Surrogate-model predictions

P42/mnm V8N(100) on Pnnm PtGe2(110) / ML-r²SCAN+rVV10 / interface separation energy 4.4 J/m²
face-centered cubic Al(110)/NiAs-type RhTe(101̄0) interface / ML-r²SCAN+rVV10 / interface separation energy 1.7 J/m²
R-3c TeO3(10-11) on Pnma TlAgTe(001) / ML-r²SCAN+rVV10 / interface separation energy 1.7 J/m²
P213 CoSi(110) on F-43m ScPdSb(110) / ML-r²SCAN+rVV10 (remark: this method failed a lab check: work of separation) / interface separation energy 2.8 J/m²